Estimated by a model fitted to DFT

crystal; case; functional; result
α-Al2O3; Cl atom at an interstitial site beside a Li atom occupying an Al site; ML-estimated HSE06; energy released by the reaction Li_Al(0) + Cl_i(+1) → Li_Al–Cl_i(+1) 1.96 eV
bulk 2H-WS2; Nb on W's site next to Y on W's site; ML-estimated HSE06; binding energy (attraction positive) for Nb_W(-1) + Y_W(-2) → Nb_W–Y_W(-3) -1.02 eV